Estimates, from a fitted model

Table. ML-estimated resistivity ρ [μΩ cm].
Ni<sub>0.85</sub>Rh<sub>0.15</sub>: 9
C1 Ni2 Pd2 Pr1: 57
Au1 Cd1 Gd1: 50
In3 Ir2: 40
O<sub>0.02</sub>Sb<sub>0.98</sub>: 62
Tb<sub>0.8</sub>Er<sub>0.2</sub>Mn<sub>2</sub>Ge<sub>2</sub>: 150
As12 Nd1 Ni4: 140
C1 Dy1 Ni3: 80